# Properties predicted by machine learning for real and hypothetical materials

Calculations on Cd₂La₂AsP₃ in C2 with ML-r2SCAN+rVV10 yield an isotope-pure κ_ph at T = 300 K, averaged over directions (BTE, r2SCAN) of 2.88 W m-1 K-1.